Surrogate-model predictions

Formula & Functional & Interfacial work of separation [J m⁻²] \\
\hline
tetragonal HfSiS(001)/cubic SrTl(110) interface & estimated r2SCAN+rVV10 & 0.84 \\